Surrogate-model predictions

At the surrogate r2SCAN+rVV10 level, cubic SrTl (110) on top of tetragonal AgGaS2 (101) (remark: this method failed a lab check: work of separation) shows a W_sep of 1.44 J m-2.

At the surrogate r2SCAN+rVV10 level, I4/mcm Mo5Si3(110) on P21/m Ta2Se3(10-1) shows a W_sep of 1.41 J m-2.

At the surrogate r2SCAN+rVV10 level, hexagonal Hf (0001) on top of CsCl-type ThTe (110) shows a W_sep of 2.47 J m-2.

According to surrogate r2SCAN+rVV10, rhombohedral Bi3Se4 (0001) on top of cubic SiGe (110) (remark: this method failed a lab check: work of separation) has a W_sep of 1.43 J m-2.

At the surrogate r2SCAN+rVV10 level, Sb (0001) in contact with MnP-type PdSi (111) (remark: this method has passed no lab check, and failed one on pairs that react) shows a W_sep of 0.99 J m-2.

According to surrogate r2SCAN+rVV10, orthorhombic HfSi2 (010) on top of orthorhombic Ca2Ga2O5 (110) (remark: this method failed a lab check: work of separation) has a W_sep of 1.99 J m-2.

At the surrogate r2SCAN+rVV10 level, cubic LaRh2 (100) on top of cubic TbHg (110) shows a W_sep of 2.9 J m-2.

At the surrogate r2SCAN+rVV10 level, B2 TbMg (100) on top of tetragonal Ta2Si (211) shows a W_sep of 3.06 J m-2.

According to surrogate r2SCAN+rVV10, Cmcm ZrSi2(021) on R-3m RbHoS2(10-14) (remark: this method failed a lab check: work of separation) has a W_sep of 0.65 J m-2.

At the surrogate r2SCAN+rVV10 level, Ga (010) in contact with CrB-type TaB (101) (remark: this method has passed no lab check, and failed one on pairs that react) shows a W_sep of 2.85 J m-2.

According to surrogate r2SCAN+rVV10, rhombohedral Pd20Te7 (11-20) on top of orthorhombic Cr3C2 (001) has a W_sep of 3.18 J m-2.

According to surrogate r2SCAN+rVV10, tetragonal CuAl2 (110) on top of phase III KNO3 (11-20) (remark: this method failed a lab check: work of separation) has a W_sep of 1.22 J m-2.

According to surrogate r2SCAN+rVV10, Fm-3m LaH2(111) on Im-3m Mo(111) has a W_sep of 2.35 J m-2.

At the surrogate r2SCAN+rVV10 level, hexagonal Cr2AlC (0001) on top of tetragonal AgInSe2 (110) (remark: this method failed a lab check: work of separation) shows a W_sep of 2.53 J m-2.

According to surrogate r2SCAN+rVV10, Al (111) in contact with fluorite-type CdF2 (110) (remark: this method failed a lab check: a work of adhesion's change between two substrates) has a W_sep of 1.43 J m-2.

According to surrogate r2SCAN+rVV10, Pm-3n V3Sb(110) on R-3m NaInSe2(10-14) (remark: this method failed a lab check: work of separation) has a W_sep of 2.72 J m-2.

According to surrogate r2SCAN+rVV10, P6/mmm YSi2(10-11) on I4/mmm TiGa3(001) has a W_sep of 2.42 J m-2.

According to surrogate r2SCAN+rVV10, P-3m1 NiTe2(0001) on C2/m CuAl(001) has a W_sep of 1.38 J m-2.

According to surrogate r2SCAN+rVV10, P4/mmm TiAl(110) on Pm-3m FeRh(100) has a W_sep of 3.7 J m-2.

At the surrogate r2SCAN+rVV10 level, P-6m2 MoP(0001) on I4/mcm Mo2B(001) shows a W_sep of 5.67 J m-2.

According to surrogate r2SCAN+rVV10, fcc Au (110) on top of orthorhombic YGe3 (001) has a W_sep of 2.19 J m-2.

At the surrogate r2SCAN+rVV10 level, hexagonal Sr3GaN3 (0001) on top of scheelite CaWO4 (112) shows a W_sep of 0.85 J m-2.

According to surrogate r2SCAN+rVV10, half-Heusler LiAlSi (100) on top of tetragonal InGaAs2 (001) [zincblende (100)] has a W_sep of 2.62 J m-2.

According to surrogate r2SCAN+rVV10, P-43m Cu3VSe4(110) on Pbca ZnAs(010) has a W_sep of 0.86 J m-2.

At the surrogate r2SCAN+rVV10 level, Pb(111) on ZnO(10−10) (wurtzite structure) (remark: this method failed a lab check: a work of adhesion's change between two substrates) shows a W_sep of 0.77 J m-2.

At the surrogate r2SCAN+rVV10 level, cubic TaN (100) on top of hexagonal CdS (11-20) (remark: this method failed a lab check: work of separation) shows a W_sep of 1.09 J m-2.

At the surrogate r2SCAN+rVV10 level, tetragonal XeIF7 (001) on top of cubic ScN (100) shows a W_sep of 0.6 J m-2.

At the surrogate r2SCAN+rVV10 level, Al (001) in contact with calcium hexaboride-type YB6 (111) (remark: this method has passed no lab check, and failed one on pairs that react) shows a W_sep of 1.63 J m-2.

According to surrogate r2SCAN+rVV10, cubic Mo3Ga (100) on top of rhombohedral Sr2NI (0001) (remark: this method failed a lab check: work of separation) has a W_sep of 0.59 J m-2.

According to surrogate r2SCAN+rVV10, L12 VIr3 (100) on top of cubic Cu3Au (100) has a W_sep of 5.61 J m-2.

At the surrogate r2SCAN+rVV10 level, monoclinic SrBi2O4 (100) on top of monoclinic Cu2SiS3 (010) shows a W_sep of 0.31 J m-2.

At the surrogate r2SCAN+rVV10 level, hexagonal ZrNi3 (10-10) on top of hexagonal Pd2Ge (10-10) shows a W_sep of 3.55 J m-2.